Predictions of a model fitted to DFT for materials that may not exist

Compound & Space group & System & Method & Ionization energy [eV] \\
\hline
CoGa4CrTe8 & P-42m & (001) surface, from the bulk band edges & ML-r2SCAN+rVV10 & 4.85 \\